Output of a DFT surrogate for known or invented materials.

Calculations on CdPoO₃ (space group P4₁22) with ML-r²SCAN yield a mean electron mass of 1.19 m_e.

Calculations on PdSe₆As₂ (space group P-1) with ML-r2SCAN+rVV10 yield a mean electron mass of 0.67 m_e.